Estimates, from a fitted model

Columns: ML-estimated longitudinal sound velocity v_L [km·s⁻¹]; ML-estimated highest Γ-point phonon frequency [meV]; ML-estimated heat conductivity [W/(cm K)]; ML-estimated Debye temperature [K]
Cu2Ga0.13Ge0.87Se3 3.60 35.7 0.016 241
MgTaBe12 8.8 102 0.44 815
SrZnSi2As4 4.50 53.5 0.031 286
Sc5Ni4P4 7.0 46.5 0.12 459
NaI0.25Cl0.75 3.74 22.4 0.022 246
Cu3AuSe2 3.34 29.8 0.0065 182
K3GaP2 3.93 44.2 0.017 233
MgCd4S5 (P3m1, #156) 4.40 43.1 0.051 227
CrSnTe3 2.83 30.9 0.012 181
ScBr3 2.83 35.0 0.017 165
Na2BrCl3 3.18 36.9 0.008 190
GeC1.017B0.0109Si0.004 8.2 103 2.1 726
Ca3H11N2Cl5 4.66 280 0.021 337
SbPbSeBr3 2.31 24.0 0.0040 132
GaGe3BiTe6 2.77 27.9 0.0071 166
ZnH2 4.09 221 0.050 326
Hf3GeC2 (P63/mmc, #194) 5.4 77.6 0.29 445
MnPt0.56Cu1.44 4.45 30.8 0.38 299
Ni4Sb8.94Sn3.06 4.16 27.1 0.19 235
Sr0.5Ba0.5 2.40 11.6 0.21 125
RbCl0.3Br0.7 2.72 14.6 0.020 144
Li0.79Na0.21 4.78 38.1 0.64 259
Zr1.12Ir0.9016Co0.0784Ge0.9 5.2 35.1 0.047 329
BaCaSrP2 4.43 31.6 0.016 255
Cr2AlC0.6N0.4 7.4 83.3 0.08 598
SnAs3Si2 (C2/m, #12) 3.90 53.9 0.073 255
Tb6Si2Fe 4.04 31.4 0.015 252
Ba6ScZn3Sb4As3 3.67 28.5 0.008 215
ZrMoPt 4.97 33.4 0.11 296
RhBr3 2.80 30.6 0.020 164